# Neural-network predictions for known or invented materials

tetragonal BaLa2ZnO5 (I4/mcm, No. 140) by ML-r2SCAN => hole mass 1.56 m_e
NaLiSc2Hf4Te12 (C2/m), neutral Te vacancy, Te-rich by ML-r2SCAN => formation energy 3.04 eV
monolayer phosphorene on Sb(01-12) by ML-r²SCAN+rVV10 with HSE06 band edges (remark: this method failed a lab check) => electron barrier 0.50 eV
monoclinic Na2Mo3O10 (C2/c, No. 15) by ML-r²SCANh => electronic permittivity 3.21
LiSrPO4 (P31c), (10-11) surface by ML-r2SCAN => surface energy 0.77 J/m2
NdO3 (Cmcm) by ML-r²SCAN+rVV10 (remark: 4f levels left out) => predicted band gap 0.12 eV
rhenium in copper at 450 K by ML-r2SCAN => free energy of segregation to grain boundaries -0.27 eV
rhombohedral Ba3Sc4O9 (R-3m, No. 166), (02-27)-oriented surface, from the bulk band edges by ML-r2SCAN => ionization potential 4.15 eV